Crystal & Space group & System & Functional & Result \\
\hline
La2Pd2S5 & P4_2/m, No. 84 & - & ML-r2SCAN & average lattice thermal conductivity κ_L at room temperature without isotope scattering (Boltzmann transport equation, r2SCAN) 4.2 W/m·K \\
NiSc2GeN4 & I-42m, No. 121 & T/K = 300 & ML-r2SCAN & κ_L (isotopically pure) 22.9 W/m·K \\
stillwellite-type CaBPO5 & - & T/K = 300 & ML-r2SCAN & κ_L (isotopically pure) 2.58 W/m·K \\
ScBiO3 & P2_1/m, No. 11 & - & ML-r²SCAN+D4 & average lattice thermal conductivity κ_L at room temperature without isotope scattering (Boltzmann transport equation, r2SCAN) 5.3 W/m·K \\
NiRuF6 & R-3, No. 148 & T/K = 300 & ML-r2SCAN & κ_L (isotopically pure) 8.5 W/m·K \\
RbNiCrF6 & Imma & at 300 K & ML-r²SCAN+U & κ_L (isotopically pure) 1.56 W/m·K \\
Na9Fe4S9O2 & C2, No. 5 & - & ML-r2SCAN & average lattice thermal conductivity κ_L at room temperature without isotope scattering (Boltzmann transport equation, r2SCAN) 0.89 W/m·K \\
Mg2V4O9 & P-1, No. 2 & T/K = 300 & ML-r²SCAN+U & κ_L (isotopically pure) 9.1 W/m·K \\